Rough figures, taken from calculations and perturbed at random

Crystal & Space group & Case & Functional & Remark & Result \\
\hline
MgO & Fm-3m & single H interstitial and Sc at a site normally held by Mg on neighbouring sites & approximate HSE06 & - & energy gain upon Sc_Mg(+1) + H_i(-1) → Sc_Mg–H_i(0) 1.53 eV \\
cubic BN & - & Be atom occupying a B site paired with a missing B atom & approximate HSE06 & Be_B–v_B(-3) may not be converged; Be_B–v_B(-4) may not be converged; Be_B–v_B can rearrange into a lower defect & -3/-4 level relative to the VBM 4.57 eV \\
bulk 2H-MoS2 & - & nearest-neighbour pair of a vacant Mo site and substitutional Nb on the Mo site & approximate HSE06 & - & E_C − ε(-1/-2) 0.46 eV \\
monoclinic HfO2 & - & C on O's site next to N on O's site & approximate HSE06 & the host may rearrange around C_O–N_O(+5); a level of C_O–N_O may be missing & +5/+3 charge-state transition energy above the VBM 2.06 eV \\
4H-SiC & - & nearest-neighbour configuration of P substituting for C and Cl at a site normally held by C & approximate HSE06 & - & binding energy in the neutral charge state 0.75 eV \\
silicon & - & 1NN complex of As substituting for Si with the C_i defect & approximate HSE06 & - & binding energy (positive if they attract) (As_Si(+1) + C_i(-1) + e⁻ → As_Si–C_i(-1)) 0.92 eV \\
wurtzite ZnO & P63mc & Ga_Zn-Sn_Zn complex & approximate HSE06 & - & reaction energy gain for Ga_Zn(+1) + Sn_Zn(+2) → Ga_Zn–Sn_Zn(+3) -0.74 eV \\
monoclinic ZrO2 & P21/c & nearest-neighbour pair of a single H interstitial and the Zr vacancy & approximate HSE06 & the host may rearrange around v_Zr–H_i(0) & ε(0/-3) − E_V 1.57 eV \\